Machine-learning estimates, not calculations

NbSi<sub>2</sub>(0001) (C40 structure) with a Pt(111) overlayer by ML-predicted r²SCAN+rVV10 (remark: this method has passed no lab check, and failed one on pairs that react) -> work of separation W<sub>sep</sub> 4.39 J m-2
WC-terminated W<sub>2</sub>C(110) (ζ-Fe2N structure) with a Pb(111) overlayer by ML-predicted r²SCAN+rVV10 (remark: this method has passed no lab check, and failed one on pairs that react) -> work of separation W<sub>sep</sub> 1.93 J m-2
VTc(110)/CuPN<sub>2</sub>(101) stack by ML-predicted r²SCAN+rVV10 (remark: this method failed a lab check: work of separation) -> work of separation W<sub>sep</sub> 3.51 J m-2
Pd(111)/TiRu(111) stack by ML-predicted r²SCAN+rVV10 -> work of separation W<sub>sep</sub> 4.8 J m-2
PdCoO<sub>2</sub>(01-12)/PdAs<sub>2</sub>(110) stack by ML-predicted r²SCAN+rVV10 -> work of separation W<sub>sep</sub> 1.5 J m-2
Ag<sub>2</sub>GeO<sub>3</sub>(011)/ScPtSb(110) stack by ML-predicted r²SCAN+rVV10 -> work of separation W<sub>sep</sub> 2.2 J m-2
CuAl<sub>2</sub>(110)/LaOF(101) stack by ML-predicted r²SCAN+rVV10 (remark: this method failed a lab check: work of separation) -> work of separation W<sub>sep</sub> 1.23 J m-2
Cu(111)/TiRu(110) stack by ML-predicted r²SCAN+rVV10 -> work of separation W<sub>sep</sub> 3.81 J m-2
MoN(10-10)/Mg<sub>3</sub>NF<sub>3</sub>(100) stack by ML-predicted r²SCAN+rVV10 (remark: this method failed a lab check: work of separation) -> work of separation W<sub>sep</sub> 1.8 J m-2
Hf<sub>2</sub>Ge(112)/hexagonal MoTe<sub>2</sub>(0001) stack by ML-predicted r²SCAN+rVV10 (remark: this method failed a lab check: work of separation) -> work of separation W<sub>sep</sub> 1.27 J m-2
P21/m ZrTe3(001) on Fm-3m Au(100) by ML-predicted r²SCAN+rVV10 -> work of separation W<sub>sep</sub> 1.11 J m-2
Ta<sub>2</sub>Se(001)/BaS<sub>3</sub>(001) stack by ML-predicted r²SCAN+rVV10 (remark: this method failed a lab check: work of separation) -> work of separation W<sub>sep</sub> 0.31 J m-2
Fe(110)/Na<sub>3</sub>P(0001) stack by ML-predicted r²SCAN+rVV10 (remark: this method failed a lab check: work of separation) -> work of separation W<sub>sep</sub> 0.71 J m-2
In(110)/MoP<sub>2</sub>(111) stack by ML-predicted r²SCAN+rVV10 -> work of separation W<sub>sep</sub> 1.57 J m-2
Cu(100)/Zn<sub>2</sub>V<sub>2</sub>O<sub>7</sub>(111) stack by ML-predicted r²SCAN+rVV10 (remark: this method failed a lab check: work of separation) -> work of separation W<sub>sep</sub> 1.1 J m-2
Fd-3m HfW2(111) on Fm-3m PtSn2(110) by ML-predicted r²SCAN+rVV10 -> work of separation W<sub>sep</sub> 3.3 J m-2